1. HfZrAlPd8 (I41/amd): ML-r²SCAN estimated band-gap energy 0.00 eV
2. Li7PuGe7Bi14S2 (C2/c, no. 15): ML-r2SCAN+rVV10 estimated band-gap energy 0.00 eV